ML estimates for materials that may not exist (not calculations):

| Crystal | Space group | Case | Functional | Remark | Result |
|---|---|---|---|---|---|
| ordered MgTe0.75Se0.25 | P-4m2 | - | ML-r²SCAN+rVV10 | - | direction-averaged phonon thermal conductivity of the isotopically pure crystal at 300 K from the Boltzmann transport equation with r2SCAN 11 W/(m·K) |
| GaTaB4 | C2221 | - | ML-HSE06 hybrid DFT | - | ΔEf -0.3 eV per atom |
| Li2MgS2(110) surface | Ibam | from the bulk band edges | ML-HSE06 hybrid DFT | - | VBM depth below vacuum 5.7 eV |
| MgGa2HfN4 | Pc | - | ML-r2SCAN meta-GGA | - | low-frequency dielectric constant 10 |
| NaH2S3 | P1 | temperature: 300 | ML-r²SCAN+rVV10 | - | direction-averaged phonon thermal conductivity of the isotopically pure crystal at 300 K from the Boltzmann transport equation with r2SCAN 0.7 W/(m·K) |
| MnBe4Sb2P6N | P21/c | - | ML-r²SCAN+rVV10 | - | estimated band gap 0.0 eV |
| Sc4B3Zn5 | Pmm2 | - | ML-r2SCAN meta-GGA | - | room-temperature resistivity 30 μΩ-cm |
| Ga5Te3As6P | I-43m | at 300 K | ML-r²SCAN+rVV10 | - | lattice thermal conductivity without isotope scattering 8 W/(m·K) |
| Sc4CN3 | P4/mmm | nitrogen vacancy diffusion, path: the easiest | ML-r²SCAN on a learned potential's paths | - | migration barrier Em 2.8 eV |
| TiSi26C27 | F-43m | - | ML-r2SCAN meta-GGA | - | compression modulus 227 GPa |
| In3BN4 | Pmn21 | (120) surface | ML-r2SCAN meta-GGA | - | VBM depth below vacuum 5.1 eV |
| largely disordered Ca3Ni on amorphous Al2O3 | - | - | ML-r2SCAN meta-GGA | a learned potential made the glass | work of separation W_sep without relaxation 3.1 J m-2 |
| CoAl(110) on ZrO2(100) (polar orthorhombic hafnia structure) | - | - | ML-r²SCAN+rVV10 with HSE06 band edges | - | n-type Schottky barrier height 1.5 eV |
| ordered Sn1.5Ge0.5O3 | P21/m | - | ML-r²SCAN+rVV10 | - | electron effective mass 0.9 mₑ |
| Pt (platinum) | I4/mmm | Mn in dilute solid solution | ML-r2SCAN meta-GGA | - | E_sol relative to the pure solute element -2.2 eV |
| glassy zinc hafnium silicon germanium oxide (Zn0.64Hf0.2Si0.08Ge0.08O1.36) | - | - | ML-r²SCAN with HSE06's shift | a learned potential made the glass; this method failed a lab check | estimated optical gap E_opt from Tauc extrapolation 3.5 eV |
| Cs2SmYS4 | P3m1 | - | ML-HSE06 hybrid DFT | 4f levels left out | estimated band gap 3.0 eV |
| FeGe6Bi7O25 | C2/c | - | ML-r2SCAN meta-GGA | - | hole effective mass mp* 6 mₑ |
| Hf7MnGa24 | P4/mmm | - | ML-r2SCAN meta-GGA | - | shear modulus G 64 GPa |
| Mo(110) bonded to Al-terminated Ti2AlC(0001) | - | - | ML-r²SCAN+rVV10 | this method failed a lab check | separation work 4.3 J m-2 |
| Rh(111) on BP(110) (zinc blende structure) | - | - | ML-r²SCAN+rVV10 with HSE06 band edges | - | n-type Schottky barrier height 1.5 eV |
| GeSb2O5 | Pnma | (Sb_Ge + Ge_Sb) defect complex, charge: 0 | ML-r²SCAN+U | - | antisite pair formation energy (nearby sites) 2.0 eV |
| SnGe2O6 | P-31m | - | ML-r2SCAN meta-GGA | - | low-frequency dielectric constant 13 |
| amorphous Mo57La43 oxynitride with 22% N | - | - | ML-r²SCAN with HSE06's shift | a learned potential made the glass; this method failed a lab check | estimated optical gap E_opt from Tauc extrapolation 3.6 eV |